{"compound": "ScBi2S4Br", "space_group": "P-1", "method": "ML-r2SCAN meta-GGA", "conduction-band effective mass [m_e]": 0.6}
{"compound": "FeVSiO5", "space_group": "P4_122, No. 91", "method": "ML-r2SCAN+U", "conduction-band effective mass [m_e]": 12}
{"compound": "Cs3Ce2At9", "space_group": "P1, No. 1", "method": "ML-r2SCAN+rVV10", "conduction-band effective mass [m_e]": 41}
{"compound": "Ca3V2O7", "space_group": "Cmc2_1, No. 36", "method": "ML-r2SCAN+U", "conduction-band effective mass [m_e]": 2.1}
{"compound": "AgScO(SO4)", "space_group": "C2/c, No. 15", "method": "ML-r2SCAN meta-GGA", "conduction-band effective mass [m_e]": 0.7}
{"compound": "CdSnF6", "space_group": "Pn-3", "method": "ML-r2SCAN meta-GGA", "conduction-band effective mass [m_e]": 0.5}
{"compound": "K2TiO2Se", "space_group": "P2_1, No. 4", "method": "ML-r2SCAN+rVV10", "conduction-band effective mass [m_e]": 3}
{"compound": "KNa4Ca4V4O16F", "space_group": "I-4", "method": "ML-r2SCAN meta-GGA", "conduction-band effective mass [m_e]": 8}